Learned estimates of DFT results for materials that may not exist.

rubidium chromium chloride (Rb₅CrCl₈) (P4/mnc) by ML-r2SCAN+U+rVV10 shifted to the HSE06 gap => Abbe number 36